Within ML-DFT-r2SCAN, AlNb3O6 (#160) is found to have an elastic tensor component C11 of 395 GPa.
Within ML-DFT-r2SCAN, V2CrCu4NiGe2 (#131) is found to have an elastic tensor component C11 of 254 GPa.
Within ML-DFT-r2SCAN, Sr2RhAl6 (#164) is found to have an elastic tensor component C11 of 114 GPa.
Y4Mg7ScIn2Ag (I4mm) was studied in ML-DFT-r2SCAN, where its elastic tensor component C11 equals 85 GPa.
Within ML-r²SCAN+rVV10, HgSiSe (Cmcm) is found to have an elastic tensor component C11 of 75 GPa.
Within ML-DFT-r2SCAN, Cr8CoAl3 (#123) is found to have an elastic tensor component C11 of 255 GPa.
Within ML-r²SCAN+rVV10, ordered Ba0.5Sr0.5Cu (#186) is found to have an elastic tensor component C11 of 45 GPa.
Cu2Ru2O5 (Pmmn) was studied in ML-DFT-r2SCAN, where its elastic tensor component C11 equals 232 GPa.
Within ML-DFT-r2SCAN, Rh8Zn (#221) is found to have an elastic tensor component C11 of 387 GPa.
MgMo2C2 (#166) was studied in ML-DFT-r2SCAN, where its elastic tensor component C11 equals 429 GPa.
HfMgF6 (#225) was studied in ML-r²SCAN+U, where its elastic tensor component C11 equals 203 GPa.
Within ML-DFT-r2SCAN, Ca3Y2Ga11Pt20 (#13) is found to have an elastic tensor component C11 of 232 GPa.
Sr3Ru4Pd4 (#217) was studied in ML-DFT-r2SCAN, where its elastic tensor component C11 equals 153 GPa.
ZrPt6Sn (#123) was studied in ML-DFT-r2SCAN, where its elastic tensor component C11 equals 315 GPa.
BaSrCd2RuRh (#12) was studied in ML-r²SCAN+rVV10, where its elastic tensor component C11 equals 70 GPa.
Within ML-r²SCAN+rVV10, SrP2F10 (#2) is found to have an elastic tensor component C11 of 44 GPa.
Within ML-DFT-r2SCAN, PtCu2Zn8 (#44) is found to have an elastic tensor component C11 of 176 GPa.
HfTa9Al2Cr (Imm2) was studied in ML-DFT-r2SCAN, where its elastic tensor component C11 equals 275 GPa.
Ba4GaNbO8 (#65) was studied in ML-DFT-r2SCAN, where its elastic tensor component C11 equals 185 GPa.
Na12Ga3Cu6Ru3Au2 (#139) was studied in ML-DFT-r2SCAN, where its elastic tensor component C11 equals 73 GPa.
YTaN2 (R-3m) was studied in ML-DFT-r2SCAN, where its elastic tensor component C11 equals 451 GPa.
SmPd2Al (#225) was studied in ML-DFT-r2SCAN, where its elastic tensor component C11 equals 147 GPa.
BaRh2Ag6 (#191) was studied in ML-DFT-r2SCAN, where its elastic tensor component C11 equals 138 GPa.
Ca2PtSn6 (#164) was studied in ML-DFT-r2SCAN, where its elastic tensor component C11 equals 79 GPa.
CoTi4Fe5 (P4/mmm) was studied in ML-DFT-r2SCAN, where its elastic tensor component C11 equals 260 GPa.
SrCu2Se2 (#139) was studied in ML-DFT-r2SCAN, where its elastic tensor component C11 equals 118 GPa.
InCuSn2Au6 (Immm) was studied in ML-DFT-r2SCAN, where its elastic tensor component C11 equals 120 GPa.
Within ML-DFT-r2SCAN, PuOCl (#129) is found to have an elastic tensor component C11 of 161 GPa.
Within ML-DFT-r2SCAN, Ba2Nb2O7 (C2/m) is found to have an elastic tensor component C11 of 96 GPa.
Within ML-DFT-r2SCAN, Sr2CuRhAu (#212) is found to have an elastic tensor component C11 of 91 GPa.
Within ML-r²SCAN+U, GaPF6 (#146) is found to have an elastic tensor component C11 of 27 GPa.
Ti2Mn3Nb15Si12Te18 (#38) was studied in ML-DFT-r2SCAN, where its elastic tensor component C11 equals 167 GPa.